Estimates for ideal, clean interfaces

Task: estimate the ML-estimated r²SCAN+rVV10 result for TiAl3(001) with a Nb3Ge(100) overlayer.
Answer: work of separation 3.41 J/m²

Task: estimate the ML-estimated r²SCAN+rVV10 result for the Al(111)–Zr-terminated CaZrO3(010) (orthorhombic perovskite structure) interface (remark: this method failed a lab check: a work of adhesion's change between two substrates).
Answer: work of separation 1.3 J/m²

Task: estimate the ML-estimated r²SCAN+rVV10 result for YPt3(111) with a SrHg(111) overlayer.
Answer: work of separation 2.5 J/m²

Q: What does ML-estimated r²SCAN+rVV10 give for Re(0001) on CaZrO3(001) (orthorhombic perovskite structure) (remark: this method failed a lab check: a work of adhesion's change between two substrates)?
A: The work of separation is 1.61 J/m².